Machine-learning estimates for real and hypothetical materials (not first-principles results).

KTP-type KSnO(PO₄); ML-r2SCAN meta-GGA; electron band mass: 0.5 m_0